1. interface between largely disordered PdMo and amorphous zirconia, with 4.5 interfacial O atoms per nm²: ML-r2SCAN meta-GGA (remark: a learned potential made the glass; this method failed a lab check) metal gate effective work function 4.67 eV
2. Ru3Bi on amorphous HfSiO4: ML-r2SCAN meta-GGA (remark: a learned potential made the glass; this method failed a lab check) metal gate effective work function 4.43 eV
3. CoOs₂Ir (space group I4/mmm, tetragonal), (104)-oriented surface: ML-r2SCAN meta-GGA E_vac − E_F 4.99 eV
4. Zr5Ga3C (space group P63/mcm), (10-10) surface: ML-r2SCAN meta-GGA E_vac − E_F 4.58 eV
5. Sr0.5Pb0.5Zr0.25Ti0.75O3/PbTiO3 on K0.5Na0.5TaO3(001): an ML model of a dielectric-dependent hybrid + spin-orbit coupling (remark: this method failed a lab check) valence band lineup (first layer measured from the second layer) -0.20 eV
6. Ba₂₅As₁₅P₂At₃Ir₂ (space group P1̄, triclinic): ML-r2SCAN meta-GGA (remark: without LO-TO splitting) highest optical phonon frequency at Γ 221 cm⁻¹
7. Gd₆MnCl₁₀ (space group P1̄, triclinic): ML-r²SCAN+rVV10 effective mass of electrons 9.7 m_0
8. MnSe (space group P63/m), neutral Se vacancy, Se-rich: ML-r²SCAN+D4 E_form 3.69 eV
9. In0.875Al0.125As/ZnSe on GaAs(001): ML-HSE06 + spin-orbit coupling (remark: this method failed a lab check) valence band lineup (first layer measured from the second layer) 1.14 eV
10. KNaO (space group P4/nmm): ML-optB86b-vdW predicted bandgap 2.41 eV
11. Ca₄Ta₆O₁₉ (space group I23, cubic), In_Ta defect: an ML model of the study of a defect (r²SCAN, against HSE06's band edges, with one trapped carrier's self-interaction removed) (remark: further charges may be stable) E_f(defect) at E_F = (E_V + E_C)/2 for the most favorable chemical potentials 1.72 eV
12. AgYSnSe₄ (space group Imm2, orthorhombic), for T = 300 K: ML-r2SCAN meta-GGA k_L (no isotope scattering) 1.15 W/(m·K)
13. Na₄B₅C₅ (space group Cm, monoclinic): ML-r2SCAN meta-GGA formation enthalpy -0.12 eV per atom
14. C₁₂H₁₀Cl₂N₆O₂Sn (space group C2/c, monoclinic): ML-r²SCAN+rVV10 predicted bandgap 2.38 eV
15. K2Ce2PuS6 (space group C2/m): ML-r²SCAN+rVV10 bulk modulus B 33.7 GPa
16. Na₂NiMnO₄ (space group P2/m, monoclinic): ML-r²SCAN+U bulk modulus B 127 GPa
17. Sr₂Ga₆Sn₃Se (space group Pbcn, orthorhombic): ML-HSE06 with spin-orbit coupling where it matters, averaged at 300 K, over all directions HSE06 mean hole effective mass m_h* 0.245 m_0
18. Ru₅GeP₂ (space group I4/mcm, tetragonal), (001)-oriented surface: ML-RPBE DFT (RPBE) adsorption energy for C* 1.71 eV
19. Fm-3m NiSi2(110) on R-3m SrCN2(11-20): ML-r²SCAN+rVV10 (remark: this method failed a lab check) W_sep 0.86 J m⁻²
20. sodium iodide (100) [Fm3̄m]/titanium carbide (100) [Fm3̄m]: ML-r²SCAN+rVV10 (remark: this method failed a lab check) W_sep 0.38 J m⁻²
21. Be₃CdSe₄ (space group Pmn2₁, orthorhombic), (010)-oriented surface: ML-r2SCAN meta-GGA ionisation energy 6.14 eV
22. PbLaSn2GeP3S12 (space group P1), (001) surface, from the bulk band edges: ML-HSE06 hybrid DFT ionisation energy 6.26 eV
23. interface between Hf₃Mo and amorphous silica: ML-r2SCAN meta-GGA (remark: a learned potential made the glass) rigid work of separation 3.19 J m⁻²
24. Cu(001) on TiO2(101) (anatase structure): ML-r²SCAN+rVV10 with HSE06 band edges Schottky barrier to the conduction band 0.13 eV